Surrogate-model predictions

Au(111) bonded to HfSi(210) by ML-estimated r²SCAN+rVV10 (remark: this method has passed no lab check, and failed one on pairs that react) -> work of separation 2.65 J/m²